Values estimated by a neural network (not calculations)

AcB2O4Br in P-1 was studied in ML-r²SCAN+U, where its mh equals 1.82 m₀. Within ML-r²SCAN+rVV10, NbKOBr2Cl2 in C2 is found to have a mh of 2.59 m₀. Within ML-r²SCAN, BaAgPuS3 (barium silver plutonium sulfide) in Cmcm is found to have a mh of 1.76 m₀. copper zirconate in R-3c was studied in ML-r²SCAN, where its mh equals 4.0 m₀.